Estimated by a model fitted to DFT

| Compound | Method | Remark | Work of separation [J/m²] |
|---|---|---|---|
| tetragonal BiOF(001) with a hexagonal Ti5Si3(10-10) overlayer | surrogate r2SCAN+rVV10 | this method failed a lab check: work of separation | 2.54 |